# Approximate values from a learned model for possibly hypothetical materials

compound & functional & interface dipole Δ [eV] \\
\hline
Fd-3m Si (111)/P63/mmc InGaO3 (0001) stack, fit 2 & ML-r2SCAN+rVV10 & 0.22 \\